Estimates, from a fitted model

# ML-estimated formation enthalpy [eV atom⁻¹]; ML-estimated incompressibility [gigapascals]; ML-estimated thermal conductivity λ [W/(cm K)]; ML-estimated Debye temperature Θ_D [kelvins]; ML-estimated polycrystalline Young's modulus [GPa]
RuS1.87Se0.08 | -0.69 186 0.152 532 305
PtNa₂S₂ | -0.97 43.5 0.0192 230 44.1
Rb2MgCl4 | -2.30 23.1 0.0113 222 27.4
NiCs | 0.13 12.6 0.0309 101 13.2
ErBi2 | -0.61 59 0.154 155 63
In₅La | -0.37 53 0.239 190 59
La₂As₂Pb₃CO₁₃ | -2.08 77 0.0107 290 82
Cs2Sc2Ga2O7 | -2.80 83 0.0225 362 109
TlF₅ | -1.26 18.6 0.0133 185 30.9
K6As4H6C3 | -0.24 14.6 0.0159 209 19.5
YCu₃B₃O₉ | -2.21 113 0.0439 501 130
Cl₂MoO₄ | -1.07 16.0 0.0211 205 24.2
K₃CN₂ | -0.43 26.2 0.0248 246 24.9
HfI₄O₁₂ [P1̄] | -0.87 36.2 0.0139 239 56
In3Ag10Au4 | -0.09 102 0.75 178 73
MnSrF₆ | -3.20 56 0.0187 331 65
F4KV | -3.23 46.0 0.0245 364 63
Bi₈.₄Ho₀.₆S₆O₇.₅ | -1.06 61 0.0091 218 75
WEu₃N₄ | -1.28 110 0.0442 317 151
CuF | -1.20 62 0.0226 233 37.5
RuRb₂F₆ | -2.56 23.9 0.0127 221 31.7
CuSb₂ | -0.03 71 0.261 238 85
Si₇Ir₃ | -0.51 198 0.177 428 229
Sc4Zn6Cu4C3O22 | -2.11 126 0.0283 460 128